Surrogate-model predictions

## orthorhombic Y3Ge4(001) covered by hexagonal TaSi2(10-11)
ML-predicted r2SCAN+rVV10 results
work of separation: 2.32 J/m^2

## orthorhombic Mo2C(111) covered by body-centered cubic Mo(110)
ML-predicted r2SCAN+rVV10 results
work of separation: 4.81 J/m^2

## cubic LuS(100) covered by hexagonal NiSb(10-11)
ML-predicted r2SCAN+rVV10 results
work of separation: 2.13 J/m^2

## cubic Nb3Ge(100) covered by tetragonal Zr9S2(101)
ML-predicted r2SCAN+rVV10 results
work of separation: 3.76 J/m^2

## hexagonal Dy(0001) covered by orthorhombic VB(010)
ML-predicted r2SCAN+rVV10 results
work of separation: 3.83 J/m^2

## cubic TiRu(110) covered by hexagonal HfB2(10-11)
ML-predicted r2SCAN+rVV10 results
work of separation: 5 J/m^2

## orthorhombic Sr2Si(100) covered by cubic CoGa(111)
ML-predicted r2SCAN+rVV10 results
remark: this method failed a lab check: work of separation
work of separation: 2.13 J/m^2

## tetragonal Cu2S(100) covered by cubic AcH2(111)
ML-predicted r2SCAN+rVV10 results
remark: this method failed a lab check: work of separation
work of separation: 2.01 J/m^2